Estimated by a model fitted to DFT

## Al2O3 (R-3c), vacancy-mediated Lu diffusion, corundum, on Al's site, paired with a vacancy of Al, charge -3
ML-estimated r2SCAN results
long-range migration barrier: 2.57 eV

## C (Fd-3m), B at a site normally held by C paired with Te substituting for C at nearest-neighbour distance
ML-HSE06 results
binding energy for E_F pinned at the conduction band's bottom: 0.62 eV

## SnO (P4/nmm), As migration by the vacancy mechanism, tetragonal, on O's site, paired with a vacancy of O, charge +1
surrogate r2SCAN results
rate-limiting migration barrier: 1.7 eV

## SiGe, ordered as zinc blende (the real alloy is random), nearest-neighbour pair of S on the Ge sublattice and the Sn-on-Ge substitution
ML-predicted HSE06 results
remark: shallow levels aren't counted
thermodynamic charge transition level (+2/+1) from the valence band: 0.6 eV

## bixbyite Y2O3, complex of substitutional Ge on the Y site and one Sn atom in place of a host Y atom at nearest-neighbour separation
ML-estimated HSE06 results
binding energy (positive if they attract) (Ge_Y(-2) + Sn_Y(-1) → Ge_Y–Sn_Y(-3)): 0.07 eV

## β-Si3N4, Na on Si's site next to interstitial H
ML-predicted HSE06 results
remark: shallow levels aren't counted
-1/-2 ionization level above the VBM: 1.83 eV

## wurtzite AlN (P63mc), Ga_Al substitution paired with a N_Al substitution
estimated HSE06 results
Fermi-level-dependent binding energy at the conduction band's bottom: 0.21 eV

## bixbyite In2O3 (Ia-3), nearest-neighbor pair of substitutional Li on the In sublattice and substitutional Ge on the In sublattice
ML-predicted HSE06 results
pair binding energy at total charge -1: 0.93 eV

## HfSiO4, As_i [+5], zircon-type
surrogate HSE06 results
migration barrier: 1.64 eV

## zinc-blende CdTe, Sc_Cd substitutional defect paired with one Br atom in place of a host Te atom at nearest-neighbour distance
surrogate HSE06 results
remark: shallow levels aren't counted
ε(+2/0) − E_V: 1.38 eV

## SiC, Ti_i carrying total charge +1, 4H
ML-estimated r2SCAN results
diffusion barrier: 3.03 eV

## ZrO2 (P21/c), Pt migration by the interstitial mechanism, monoclinic, charge +4
ML-predicted HSE06 results
migration barrier: 3.48 eV

## wurtzite GaN, nearest-neighbor pair of an iron interstitial and tantalum substituting for gallium
estimated HSE06 results
remark: shallow levels aren't counted
charge transition level (+3/+2) below the conduction band minimum: 1.73 eV

## zircon, ZrSiO4, nearest-neighbour configuration of the Cu interstitial and the F-on-O substitution
estimated HSE06 results
complex binding energy for total charge +3: -0.71 eV

## NiSi2 (Fm-3m), Cd on Si moving with a neighbouring V_Si, fluorite-type
estimated r2SCAN results
rate-limiting migration barrier: 1.89 eV

## InGaZnO4 (P2/m), Ge on In's site next to N on O's site, an ordered alloy
surrogate HSE06 results
binding energy (positive if they attract) (between neutral defects): 1.48 eV

## zinc-blende GaSb (F-43m), Mo on Ga's site next to Te on Sb's site
ML-HSE06 results
binding energy for Mo_Ga(+1) + Te_Sb(+1) → Mo_Ga–Te_Sb(+2): -0.06 eV

## Cu2O, interstitially diffusing Ge [0], cuprite
ML-estimated r2SCAN results
migration barrier: 0.47 eV

## 3C-GaP, one Ti atom in place of a host Ga atom next to a single F atom replacing P
ML-predicted HSE06 results
neutral complex dissociation energy: 0.85 eV

## tetragonal SrTiO3 (I4/mcm), O vacancy next to a Ni_i interstitial
surrogate HSE06 results
binding energy of the pair in charge state +2: 0.31 eV

## LaAlO3, Sn interstitial [+2], rhombohedral
ML-predicted r2SCAN results
kinetic barrier to long-range diffusion: 1.49 eV

## rutile TiO2, F in interstitial configuration carrying total charge -1
ML-HSE06 results
long-range migration barrier: 0.46 eV

## rutile SnO2 (P42/mnm), single Zn atom replacing Sn directly beside one Fe atom in place of a host Sn atom
ML-predicted HSE06 results
stabilization energy of the pair in Fe_Sn(0) + Zn_Sn(-2) → Fe_Sn–Zn_Sn(-2): 0.22 eV

## cubic BAs, P on B's site next to interstitial Cl
ML-estimated HSE06 results
binding energy of the pair in charge state 0: 0.99 eV